## MnGa2 (I4/mmm), neutral Ga vacancy, Ga-rich
ML-DFT-r2SCAN results
defect formation energy: 1.03 eV

## O₆RbTaW (Imma, No. 74)
ML-DFT-r2SCAN results
electron effective mass: 1.29 m₀

## Be₄OSe₃ (P4̄3m, No. 215), beryllium diffusing interstitially, ion charge: 2, path: the easiest
ML-r2SCAN on a learned potential's paths results
barrier height for migration: 0.60 eV

## cubic ZrRh₃(100)/face-centered cubic Al(111) junction, lattice match 2
ML-r2SCAN+rVV10 results
remark: this method failed a lab check
work of interfacial separation: 5.73 J/m2